formula & symmetry & system & method & remark & result \\
\hline
Hf0.77Al0.18B0.05O1.885 glass & - & - & ML-r2SCAN+rVV10 & a learned potential made the glass & Young's modulus 150 GPa \\
FeTiGe(1 3 0) & No. 62 & - & ML-r2SCAN & - & surface energy 2.0 J/m2 \\
InPd12Ti3 & No. 123 & - & ML-r2SCAN & - & formation energy -0.6 eV/atom \\
CuGeAsS & No. 160 & bromine dopant on a sulfur site (Br_S), in the growth that favours it most & ML-r2SCAN with HSE06 band edges & further charges may be stable & formation energy with Fermi level in mid gap 1.1 eV \\